Machine-learning estimates, not calculations

| Compound | System | Method | E_bind for Al_Hf× + Sr_Hf× ⇌ (Al_Hf-Sr_Hf)× (positive = bound) [eV] |
|---|---|---|---|
| monoclinic HfO₂ | Al-Sr pair (Al_Hf–Sr_Hf) | estimated HSE06 hybrid DFT | 1.73 |